Estimated by a model fitted to DFT

surrogate HSE gives Be on Al's site next to Fe on Al's site in α-Al2O3 (R-3c) a binding energy (positive if they attract) (Be_Al(0) + Fe_Al(+1) → Be_Al–Fe_Al(+1)) of 0.69 eV.
ML-predicted HSE gives sulfur replacing oxygen paired with strontium replacing zirconium in monoclinic zirconia (P21/c, no. 14) a binding energy (positive if they attract) (S_O(0) + Sr_Zr(-2) → S_O–Sr_Zr(-2)) of 0.43 eV.
ML-predicted HSE predicts that niobium replacing zinc paired with phosphorus replacing selenium in zinc-blende ZnSe has a binding energy (positive if they attract) (Fermi level at the conduction band's bottom) of 0.18 eV.
ML-predicted HSE gives the beryllium interstitial paired with the sodium interstitial in cubic gallium arsenide a binding energy (positive if they attract) (Be_i(+2) + Na_i(+1) → Be_i–Na_i(+3)) of -0.55 eV.
ML-HSE predicts that interstitial Fe next to interstitial Mn in monoclinic HfO2 (P21/c) has a binding energy (positive if they attract) (Fe_i(+2) + Mn_i(+2) → Fe_i–Mn_i(+4)) of -0.5 eV.
ML-predicted HSE gives a substitutional bismuth dopant paired with the iron interstitial in diamond cubic silicon (Fd-3m, no. 227) (remark: shallow levels aren't counted) a transition level below conduction band (+1/0) of 0.09 eV.
ML-estimated HSE gives calcium replacing silicon paired with fluorine replacing carbon in 4H-silicon carbide a binding energy (positive if they attract) (Ca_Si(-1) + F_C(+1) → Ca_Si–F_C(0)) of 3.85 eV.
ML-estimated HSE gives scandium replacing gallium paired with zirconium replacing gallium in hexagonal gallium nitride a binding energy (positive if they attract) (Fermi level at mid-gap) of 0.09 eV.